Surrogate-model predictions

| formula | case | functional | remark | E(0/-2) − E_VBM [eV] |
|---|---|---|---|---|
| monoclinic HfO2 | complex of substitutional Ag on the Hf sublattice and a Br_O substitution | ML-estimated HSE06 | shallow levels aren't counted | 1.93 |